Formula  Theory  Remark  Work of separation W_sep [J/m^2]
Pnma YScO₃(001) deposited on Cmcm MgTi₂O₅(001)  ML-r²SCAN+rVV10  this method failed a lab check  1.82